Output of a DFT surrogate (not calculations).

With ML-DFT (r2SCAN), we obtain for tetragonal cobalt antimonide (Co3Sb) [I4/mmm, tetragonal] an elastic constant C33 of 207 GPa.